crystal & functional & remark & work of separation W$_{sep}$ [J m-2] \\
\hline
niobium monoxide (110)/ScRh$_{3}$(100) interface, coincidence cell 3 & ML-r2SCAN+rVV10 & this method failed a lab check & 3.8 \\